Formula	Space group	Method	Predicted energy band gap [eV]
Cs3NbTe2S2	Fmm2	ML-DFT-HSE06	2.39
Ti2ZrCrS6	R3, no. 146	ML-DFT-HSE06	0.65
Ge4OS3	Pmn21, no. 31	ML-HSEsol	1.49
PtNpSb	F-43m, no. 216	ML-DFT-HSE06	0.37
Zn2TeS	P63mc	ML-HSEsol	1.65
Sc2CoSrS6	Fmm2, no. 42	ML-DFT-HSE06	0.41
WGa12Zn11Li12Se36	Amm2, no. 38	ML-DFT-HSE06	1.02
ordered Mg0.5Zn0.5CuGe2N4	P-4, no. 81	ML-HSE06+D3	1.06
ordered SrSn3Te4.5Se0.5	Cmmm, no. 65	ML-DFT-HSE06	0.00
AlMg2H9Se4	C2/c, no. 15	ML-DFT-HSE06	4.34
AlRb2KH6	P3m1, no. 156	ML-DFT-HSE06	3.66
ZnCs2P2Se6	P-1, no. 2	ML-DFT-HSE06	2.85
SnPd2O6	C2/m, no. 12	ML-DFT-HSE06	2.90
Ga6Fe3Pt4Rh3Au3	P-1	ML-DFT-HSE06	0.00
Pb4RaBaO6	Pm, no. 6	ML-HSE06+D3	2.81
IrPt3Si2	Pmn21	ML-DFT-HSE06	0.00